Machine-learning estimates, not calculations

surrogate r2SCAN+rVV10 run on Sc(0001)/SrMoO4(001) (scheelite structure) (remark: this method failed a lab check: a work of adhesion's change between two substrates) finished: work of separation = 2.73 J m⁻²
surrogate r2SCAN+rVV10 run on Cmcm VB(010) on P4mm BaTiO3(210) (remark: this method failed a lab check: work of separation) finished: work of separation = 2.66 J m⁻²
surrogate r2SCAN+rVV10 run on NiTe2(0001) [P-3m1]/Pb(111) [Fm-3m] finished: work of separation = 0.79 J m⁻²
surrogate r2SCAN+rVV10 run on AgCl(100) [Fm-3m]/NaMgF3(010) [Pnma] finished: work of separation = 0.68 J m⁻²
surrogate r2SCAN+rVV10 run on P63/mmc AlTi4N3(0001) on R-3m KErS2(0001) (remark: this method failed a lab check: work of separation) finished: work of separation = 0.44 J m⁻²
surrogate r2SCAN+rVV10 run on P6/mmm ThNi2(10-10) on Im-3m Cs(100) finished: work of separation = 1.09 J m⁻²
surrogate r2SCAN+rVV10 run on Y3Ge5(001) [Fdd2]/AgLaOS(102) [P4/nmm] (remark: this method failed a lab check: work of separation) finished: work of separation = 1.28 J m⁻²
surrogate r2SCAN+rVV10 run on Al(111) on Bi2O3(−101) (bismite structure) (remark: this method failed a lab check: a work of adhesion's change between two substrates) finished: work of separation = 1.15 J m⁻²
surrogate r2SCAN+rVV10 run on Pm-3n Nb3Sn(111) on P-3m1 Ge2Sb2Te5(0001) (remark: this method failed a lab check: work of separation) finished: work of separation = 2.3 J m⁻²
surrogate r2SCAN+rVV10 run on I-4 Zr3Te(110) on Pnma GdScO3(100) (remark: this method failed a lab check: work of separation) finished: work of separation = 2.32 J m⁻²
surrogate r2SCAN+rVV10 run on P4/mmm TlAlF4(001) on P42/nmc HfO2(001) finished: work of separation = 0.39 J m⁻²
surrogate r2SCAN+rVV10 run on I41md NbP(101) on P42/nmc Nb4O5(201) finished: work of separation = 2.3 J m⁻²
surrogate r2SCAN+rVV10 run on HfSi2(010) [Cmcm]/ZrSiSe(001) [P4/nmm] finished: work of separation = 2.05 J m⁻²
surrogate r2SCAN+rVV10 run on Zn(0001) on NaCl(001) (rock salt structure) (remark: this method failed a lab check: a work of adhesion's change between two substrates) finished: work of separation = 0.28 J m⁻²
surrogate r2SCAN+rVV10 run on P63/mcm Zr5Al3C(10-10) on I-4 Cu2ZnGeTe4(001) (remark: this method failed a lab check: work of separation) finished: work of separation = 2.3 J m⁻²
surrogate r2SCAN+rVV10 run on W(111) [Pm-3n]/MoTe2(0001) [P63/mmc] (remark: this method failed a lab check: work of separation) finished: work of separation = 1.96 J m⁻²